ML-HSE gives the (001) surface of LaCl3 (Cmcm) (from the bulk band edges) an ionization potential of 8.58 eV. ML-DD-r²SCANH gives Mg10Hg5Se6S9 (P63cm) a predicted band gap of 2.24 eV. ML-r²SCAN+D4 gives KBaLa5V2O14 (I4/mmm) (remark: without LO-TO splitting) a top optical phonon of 872 cm⁻¹. ML-r²SCAN gives non-crystalline Ta17Si10.1Mg3.2Ti1.3O68.5 (remark: a learned potential made the glass) a formation energy of -2.94 eV/atom. ML-r²SCAN+rVV10 predicts that Cu3AsP (112) (I4mm) has a work function of 4.97 eV. ML-r²SCAN with HSE06 band edges gives NbPt2 deposited on ZnO(000-1) (remark: this method failed a lab check) an electron barrier of 0.41 eV. ML-r²SCAN+U gives Ba5Cu6O14 (P-1) an energy of formation of -1.65 eV per atom. ML-r²SCAN gives Hf2ZrIn (001) (I4/mmm) a surface energy of 1.78 J/m². ML-r²SCAN+rVV10 with HSE06 band edges predicts that Os(0001) on MgO(110) has an electron barrier of 3.18 eV. ML-r²SCAN predicts that Nb2B6Ru3Rh5C4 (P21) has an energy of formation of -0.35 eV per atom. ML-DD-r²SCANH with spin-orbit coupling gives Ba6La4Y2O15 (Pnma) a predicted band gap of 5.30 eV. ML-G0W0 with spin-orbit coupling predicts that CaZr(AsO4)2 (C2/m) has a predicted band gap of 6.42 eV. ML-r²SCAN+rVV10 predicts that a dilute S solute in Rh (R-3m) has a heat of solution from its element of 0.87 eV. ML-r²SCAN with HSE06's shift gives non-crystalline Ta23.3Hf4.7Si1.5O70.5 (remark: a learned potential made the glass; this method failed a lab check) a predicted Tauc gap of 4.75 eV. ML-r²SCAN+U predicts that Na2CoO2 (I41/acd) has a shear modulus of 27.4 GPa. ML-r²SCAN+rVV10 with HSE06 band edges gives Fm-3m HfC(100) on I-42m Zr3GeO8(001) (remark: this method failed a lab check) an electron barrier of 1.96 eV. ML-r²SCAN, quasi-harmonic to first order gives BeSi10B2N16 (P-1) a mean linear thermal expansion at 300 K by r2SCAN of 1.7 10⁻⁶/K. ML-r²SCAN+rVV10 predicts that Fr2NpCl6 (Fm-3m) has a shear modulus of 7.2 GPa. ML-r²SCAN with HSE06 band edges predicts that an As substitutional on Sb (AsSb) in Mg5Sb4O15 (P1) (in the growth that favours it most) (remark: further charges may be stable) has a formation energy with Fermi level in mid gap of 0.83 eV. ML-HSE predicts that EuCrTeO6 (P-31c) has an electronic permittivity of 4.08. ML-r²SCAN+rVV10 with HSE06 band edges gives Nd on Gd's site in RbGdZnS3 (Cmcm) (in the growth that favours it most) (remark: further charges may be stable) a formation energy with Fermi level in mid gap of 0.14 eV. ML-r²SCAN+rVV10 gives non-crystalline HfBH (atomic ratio Hf:B:H = 21:71:8, mass density 2.215 g cm⁻³) (remark: a learned potential made the glass) a Young's modulus of 254 GPa. ML-r²SCAN+rVV10 gives the Hf2Si(101)/tetragonal MoO2(001) interface (remark: this method failed a lab check) a work of separation of 3.55 J/m². ML-r²SCAN gives ErPt2Ge (101) (Pnma) a work function of 3.36 eV.